Estimated by a model fitted to DFT

Calculations on interstitial N atoms carrying total charge -3 in monoclinic HfO2 with ML-predicted r2SCAN yield a migration energy of 2.33 eV.